Estimates, from a fitted model

Columns: ML-estimated formation enthalpy [eV per atom]; ML-estimated volume per atom [Å³]; ML-estimated Debye temperature Θ_D [K]; ML-estimated melting point [K]
LiGa(GeO3)2 is -2.1, 10.93, 510, 1500
Lu3Fe3IrO11 (lutetium iron iridium oxide) is -2.5, 11.39, 390, 1800
MnOsH2 is -0.04, 8.55, 390, 1300
K(CuTe)2 is -0.49, 25.5, 180, 1000
Li3GaH6 (lithium gallium hydride) is -0.22, 9.34, 520, 600
GdIO is -3.0, 24.6, 200, 1800
CdHCl is -0.62, 19.46, 180, 470
Ce2SF4 is -4.0, 15.84, 340, 1800
intermetallic Y5Sn24 is -0.38, 26.2, 200, 850
Gd0.95Ga0.05CoO2.968 (gadolinium gallium cobalt oxide) (No. 62) is -2.6, 10.53, 470, 2000
PrI2Cl5 is -1.4, 32.7, 130, 530
intermetallic AlNbCu (No. 194) is -0.33, 14.77, 430, 1600
MnO5 (manganese oxide) is -0.69, 14.55, 230, 320
Li12Bi4S13 (lithium bismuth sulfide) is -1.0, 19.91, 260, 1000
NaGaBH7 is -0.11, 11.25, 290, 400
Na9Dy3PrTeCl19 is -2.3, 26.0, 220, 840
AlNi2Ag is -0.29, 13.03, 370, 1400
La3Nb3O10F4 is -3.6, 13.83, 370, 1700
Si3Mo2Se9S is -0.61, 22.8, 230, 1100
Nb2Te2S9 is -0.56, 23.4, 220, 910
NdMg0.02Co0.98O2.985 is -2.6, 10.71, 460, 2000
Al2N4O13 is -1.0, 12.40, 380, 620
Ag11Sn3 is -0.02, 18.21, 190, 860
BaN (barium nitride) is -0.64, 25.2, 190, 1100
intermetallic HoPt (No. 62) is -1.2, 21.2, 210, 2100
CdSb2 (cadmium antimonide) is -0.03, 31.0, 170, 720
Ta8Sn11 is -0.13, 21.2, 250, 1600
FeIO is -1.1, 21.1, 210, 1100
CsNdBr4 is -2.2, 37.2, 130, 980
PrOF is -4.2, 15.18, 380, 2300
GaO3 (gallium oxide) is -1.2, 10.79, 520, 1000
Br3Sc is -2.0, 30.5, 170, 1000